Output of a DFT surrogate for possibly hypothetical materials (not first-principles results).

When NpInAgSe₃ (P2₁/m, no. 11) is calculated with ML-r2SCAN+rVV10 shifted to the HSE06 gap, the static index of refraction (electronic only) is 3.2. When CrSbS₄ (C2/m, no. 12) is calculated with ML-r2SCAN+rVV10 shifted to the HSE06 gap, the static index of refraction (electronic only) is 3.0. We ran ML-r2SCAN shifted to the HSE06 gap on ZrCrAgSe₄ (Imma, no. 74) and found that its static index of refraction (electronic only) is 3.3. When AtBr (Cmcm, no. 63) is calculated with ML-r2SCAN shifted to the HSE06 gap + spin-orbit coupling, the static index of refraction (electronic only) is 2.8. When Rb2PoBr6 (Fm-3m) is calculated with ML-r2SCAN shifted to the HSE06 gap + spin-orbit coupling, the static index of refraction (electronic only) is 2.2. When SnInKCl₆ (P312, no. 149) is calculated with ML-r2SCAN+rVV10 shifted to the HSE06 gap, the static index of refraction (electronic only) is 1.8. When Mo₃HgCrPuO₁₄ (P2₁2₁2₁, no. 19) is calculated with ML-r2SCAN+U shifted to the HSE06 gap, the static index of refraction (electronic only) is 2.0. When LaSbAsRuO8 (P3) is calculated with ML-r2SCAN+U shifted to the HSE06 gap, the static index of refraction (electronic only) is 2.1. When BeKRbBr₄ (P2₁/m, no. 11) is calculated with ML-r2SCAN shifted to the HSE06 gap + spin-orbit coupling, the static index of refraction (electronic only) is 1.7. We ran ML-r2SCAN+rVV10 shifted to the HSE06 gap on TlPbCl2Br (Cmcm) and found that its static index of refraction (electronic only) is 2.1. When LiRbK₂SiGe₆ (P2₁2₁2₁, no. 19) is calculated with ML-r2SCAN shifted to the HSE06 gap, the static index of refraction (electronic only) is 3.2. When RuOS (Cc) is calculated with ML-r2SCAN shifted to the HSE06 gap, the static index of refraction (electronic only) is 3.7.